Estimated by a model fitted to DFT

At the ML-estimated HSE06 level, Ta on Al's site next to interstitial H in zinc-blende AlAs (F-43m) shows a binding energy of the complex (positive = bound) for Ta_Al (q = 0) + Hᵢ (q = -1) ⇌ (Ta_Al–Hᵢ) (q = -1) of 0.41 eV. At the surrogate HSE06 level, an Au-vacancy complex in diamond (C) shows a binding energy of the complex (positive = bound) for neutral defects of 7.98 eV. According to surrogate HSE06, Na on Hf's site next to Nb on Hf's site in monoclinic HfO2 (P21/c) has a binding energy of the complex (positive = bound) for Fermi energy at the conduction band edge of -0.58 eV. According to ML-estimated HSE06, the complex formed by a substitutional Hf impurity at the Y site and a substitutional Mg impurity at the Y site in cubic Y₂O₃ (Ia3̄, cubic) has a binding energy of the complex (positive = bound) for neutral defects of 4.64 eV. According to ML-HSE06, P on Ga's site next to P on In's site in CuAu-I ordered InGaAs2 (P-4m2) (an ordered alloy) has a binding energy of the complex (positive = bound) for neutral defects of 0.51 eV. According to estimated HSE06, the complex formed by an interstitial Be atom and an interstitial N atom in 4H-SiC (P6₃mc, hexagonal) has a binding energy of the complex (positive = bound) for Beᵢ (q = 0) + Nᵢ (q = -1) ⇌ (Beᵢ–Nᵢ) (q = -1) of 1.54 eV. According to surrogate HSE06, Mg on Ga's site next to Sr on Ga's site in wurtzite GaN (P63mc) has a binding energy of the complex (positive = bound) for Mg_Ga (q = 0) + Sr_Ga (q = +1) ⇌ (Mg_Ga–Sr_Ga) (q = +1) of 0.71 eV. At the ML-estimated HSE06 level, Mn on Al's site next to interstitial H in wurtzite AlN (P63mc) shows a binding energy of the complex (positive = bound) for Mn_Al (q = 0) + Hᵢ (q = +1) ⇌ (Mn_Al–Hᵢ) (q = +1) of 0.54 eV. At the ML-estimated HSE06 level, the complex formed by an interstitial Li atom and an interstitial Ni atom in alpha-Al₂O₃ shows a binding energy of the complex (positive = bound) for Liᵢ (q = +1) + Niᵢ (q = -1) ⇌ (Liᵢ–Niᵢ) (q = 0) of 1.07 eV. According to ML-HSE06, Cl on Si's site next to interstitial Cu in diamond cubic Si (Fd-3m) has a binding energy of the complex (positive = bound) for Cl_Si (q = 0) + Cuᵢ (q = +1) ⇌ (Cl_Si–Cuᵢ) (q = +1) of 1.05 eV. According to surrogate HSE06, the complex formed by a substitutional Sc impurity at the Hf site and an interstitial Cu atom in ordered Hf₀.₅Zr₀.₅O₂ (Pc, monoclinic) (alloy in an ordered configuration) has a binding energy of the complex (positive = bound) for neutral defects of 4.7 eV. At the ML-HSE06 level, the complex formed by a substitutional Ag impurity at the Ti site and a substitutional Ba impurity at the Ti site in tetragonal SrTiO₃ (I4/mcm, tetragonal) shows a binding energy of the complex (positive = bound) for Ag_Ti (q = +1) + Ba_Ti (q = 0) ⇌ (Ag_Ti–Ba_Ti) (q = +1) of 0.5 eV.